Within ML-DFT-r2SCAN, Ca4MnGa3Fe2Sn2 [Cmcm] is found to have a plasma frequency of 1.93 eV.
Within ML-DFT-r2SCAN, Rh solute in Pt at 900 K is found to have a free energy of segregation to grain boundaries of 0.06 eV.